crystal  functional  remark  static dielectric constant ε0
a-Al0.59La0.29Hf0.12O1.135N0.284  ML-r²SCAN  a learned potential made the glass  16
amorphous 42.4ZrO2·36.4HfO2·11.5La2O3·9.7Ta2O5  ML-r²SCAN  a learned potential made the glass  22
amorphous Si63Ge37 oxynitride with 23% N  ML-r²SCAN  a learned potential made the glass  5.7
amorphous Zr85Zn11Al4 oxide  ML-r²SCAN  a learned potential made the glass  23
amorphous Sn60Zr31Ga9 oxide  ML-r²SCAN  a learned potential made the glass  16
amorphous Al62Fe23Si15 oxide  ML-r²SCAN  a learned potential made the glass  9
amorphous Zn79Hf21 oxide  ML-r²SCAN  a learned potential made the glass  15
amorphous 54CaO·46SiO2  ML-r²SCAN  a learned potential made the glass  9
amorphous Ta41Lu40Al19 oxide  ML-r²SCAN  a learned potential made the glass  15
amorphous Ta50La26Mo24 oxide  ML-r²SCAN  a learned potential made the glass  18
a-Mg0.58In0.24Si0.18O0.52N0.52  ML-r²SCAN  a learned potential made the glass  13
a-CaO  ML-r²SCAN  a learned potential made the glass  14
amorphous 77.5HfO2·17.8TiO2·4.7Ta2O5  ML-r²SCAN  a learned potential made the glass  21
a-Nb14Te7Se79  ML-r²SCAN  a learned potential made the glass  13
amorphous Al57Ge31Cu12 oxide  ML-r²SCAN  a learned potential made the glass  9
a-Ge6P21Te37Se36  ML-r²SCAN  a learned potential made the glass  18
amorphous 83SiO2·14La2O3·2.9B2O3  ML-r²SCAN  a learned potential made the glass  8
amorphous Ge90Al10 oxide  ML-r²SCAN  a learned potential made the glass  5.8
amorphous 63Nb2O5·37La2O3  ML-r²SCAN  a learned potential made the glass  23
amorphous Ta63Ge14Ni13Si10 oxide  ML-r²SCAN  a learned potential made the glass  14
a-Bi32Sb39Se29  ML-r²SCAN  a learned potential made the glass  41
amorphous 68SiO2·19TiO2·13PbO  ML-r²SCAN  a learned potential made the glass  7.1
a-Ge46Si9Se45  ML-r²SCAN  a learned potential made the glass  18
amorphous 46Ta2O5·28Al2O3·20B2O3·6P2O5  ML-r²SCAN  a learned potential made the glass  10